Within ML-r²SCAN, a (123̄2) slab of Sc₂Ba₂Se₅ in #164 is found to have an ionisation energy of 4.76 eV.
A (0 1 0) slab of Zn₂HgSi₃As₆ in #33 was studied in ML-r²SCAN, where its ionisation energy equals 5.26 eV.
Within ML-r²SCAN+rVV10, a (1 2 1) slab of MnLi₃Rb₁₀Cl₁₅ in #46 is found to have an ionisation energy of 4.84 eV.
Within ML-r²SCAN, a (1 0 0) slab of Ba₂CdCaF₈ in #119 is found to have an ionisation energy of 7.83 eV.
Within ML-r²SCAN, the (310) surface of Li2SnSe2S in Cmc21 is found to have an ionisation energy of 6.02 eV.
Within ML-r²SCAN+U, a (011̄14) slab of NaAlO₂ (sodium metaaluminate) in #166 is found to have an ionisation energy of 5.00 eV.
The (110) surface of MgSeO4 in P-42m was studied in ML-r²SCAN, where its ionisation energy equals 8.39 eV.
Within ML-r²SCAN, a (101̄0) slab of GaInCa₄Te₇ in #194 is found to have an ionisation energy of 4.94 eV.
A (1 1 0) slab of BeRbAs in #12 was studied in ML-r²SCAN+rVV10, where its ionisation energy equals 3.29 eV.
Within ML-r²SCAN+rVV10, a (3 1 1) slab of ZnYRbTe₃ in #63 is found to have an ionisation energy of 4.89 eV.
A (1 1 2) slab of GaVO₄ (gallium orthovanadate) in #63 was studied in ML-r²SCAN, where its ionisation energy equals 8.15 eV.
A (2 0 3̄) slab of Al₃Nb₄Ba₃F₂₅ in #15 was studied in ML-r²SCAN, where its ionisation energy equals 4.23 eV.